Machine-learning estimates, not calculations

We ran estimated HSE06 on La on Hf's site next to W on Hf's site in polar orthorhombic HfO2 (remark: shallow levels aren't counted) and found that its -4/-5 charge-state transition energy above the VBM is 5.52 eV.
When a P_Si substitution paired with S in place of one O atom in α-quartz SiO2 is calculated with ML-estimated HSE06 (remark: shallow levels aren't counted), the ε(+2/+1) − E_V is 0.02 eV.